{"formula": "single-layer HfS2 contacted by Td-WTe2", "xc": "ML-r2SCAN+rVV10 with HSE06 band edges", "remark": "this method failed a lab check", "Schottky barrier to the conduction band [eV]": 0.2}
{"formula": "PbTiO3/PbHf0.5Sn0.5O3 interface, coherently strained to (001)-oriented K0.5Ag0.5NbO3", "xc": "an ML model of a dielectric-dependent hybrid + SOC", "remark": "this method failed a lab check", "CBO (PbHf0.5Sn0.5O3 relative to PbTiO3) [eV]": 0.4}
{"formula": "SrZnGe2Pt2", "sg": "P6/mmm", "xc": "ML-PBEsol + SOC", "room-temperature resistivity [μΩ-cm]": 26}
{"formula": "bilayer NiCoAs4", "xc": "ML-r2SCAN+rVV10", "remark": "this method failed a lab check", "work of separation W_sep [J m-2]": 0.55}